formula, theory, remark, work of separation [J/m²]
orthorhombic Si₂N₂O(010) grown on Ca₃BN(110) [Pm-3m], ML-r²SCAN+rVV10, this method failed a lab check, 2.69
orthorhombic Ba₅Sb₄(100) grown on rhombohedral La₄Ti₃O₁₂(10-14), ML-r²SCAN+rVV10, this method failed a lab check, 1.05
tetragonal BiOI(001) grown on tetragonal ZrO₂(001), ML-r²SCAN+rVV10, this method failed a lab check, 0.29
cubic BeSe(110) grown on cubic RhSi(110), ML-r²SCAN+rVV10, this method failed a lab check, 0.76
"tetragonal Ba₃SiO₅(112) grown on cubic Si(100), lattice match 4", ML-r²SCAN+rVV10, this method failed a lab check, 1.22
rhombohedral Al₄C₃(0001) grown on cubic La₂O₃(110), ML-r²SCAN+rVV10, this method failed a lab check, 0.99
"Fm-3m BaO(100) on P4/mmm Sr2Nb5O9(001), fit 2", ML-r²SCAN+rVV10, this method failed a lab check, 1.81
P63/mmc Ti2AlN(0001) on R-3c NdAlO3(01-12), ML-r²SCAN+rVV10, this method failed a lab check, 2.24
InSe(0001) [P-6m2] grown on tetragonal Bi₂O₂Te(101), ML-r²SCAN+rVV10, this method failed a lab check, 0.28
"rhombohedral Sr₃P₂O₈(0001) grown on cubic Gd₂O₃(110), lattice match 2", ML-r²SCAN+rVV10, this method failed a lab check, 1.34
hexagonal Ca₅P₃O₁₂F(0001) grown on tetragonal AgLaOS(001), ML-r²SCAN+rVV10, this method failed a lab check, 0.76
cubic SnF₃(100) grown on rhombohedral CdCN₂(01-12), ML-r²SCAN+rVV10, this method failed a lab check, 0.47
hexagonal CuAlO₂(11-20) grown on trigonal AlAsO₄(01-12), ML-r²SCAN+rVV10, this method failed a lab check, 1.63
P42/mnm MnF2(100) on Pca21 ZrO2(100), ML-r²SCAN+rVV10, this method failed a lab check, 1.56
SiC(110) [F-43m] grown on hexagonal Pt₂B(0001), ML-r²SCAN+rVV10, this method failed a lab check, 3.58
monoclinic Ni₃Sn₄(20-1) grown on monoclinic GdTaO₄(001), ML-r²SCAN+rVV10, this method failed a lab check, 0.73
cubic Co₂MnSn(100) grown on hexagonal ScB₂(10-11), ML-r²SCAN+rVV10, this method failed a lab check, 4.51
F-43m SiC(110) on P63mc ZnO(10-10), ML-r²SCAN+rVV10, this method failed a lab check, 2.74
Im-3m Li(100) on P63/mmc Nb2GaC(0001), ML-r²SCAN+rVV10, this method failed a lab check, 2.15
Pm-3m HoMg(111) on I4/mmm WSi2(110), ML-r²SCAN+rVV10, this method failed a lab check, 3.06
"tetragonal WB(001) grown on cubic Cu(110), lattice match 3", ML-r²SCAN+rVV10, this method failed a lab check, 3.51
orthorhombic Ba₂ZnBi₂(011) grown on cubic Ho₂O₃(110), ML-r²SCAN+rVV10, this method failed a lab check, 0.85
trigonal CaZn₂As₂(0001) grown on hexagonal MoTe₂(0001), ML-r²SCAN+rVV10, this method failed a lab check, 0.41
cubic ErMg(100) grown on orthorhombic Cu₂CdSiSe₄(010), ML-r²SCAN+rVV10, this method failed a lab check, 2.68